Surrogate-model predictions

Formula & Functional & Remark & Result \\
\hline
film of PdTe$_{2}$ (0001) [P$\bar{3}$m1] on Mo$_{3}$Ga (111) [Pm$\bar{3}$n] & ML-predicted r2SCAN+rVV10 & - & work of interfacial separation 3 J/m^2 \\
interface between Mo (110) and Al-terminated Ti$_{2}$AlC (0001) & ML-predicted r2SCAN+rVV10 & this method has passed no lab check, and failed one on pairs that react & work of separation (WoS) 4.54 J/m^2 \\
P21/m TaSe3(001) on P42/mnm RuIn3(101) & ML-predicted r2SCAN+rVV10 & this method failed a lab check: work of separation & work of interfacial separation 1.14 J/m^2 \\
Fm-3m ZrC(100) on Fd-3m ZrMo2(100) & ML-predicted r2SCAN+rVV10 & - & work of interfacial separation 3.44 J/m^2 \\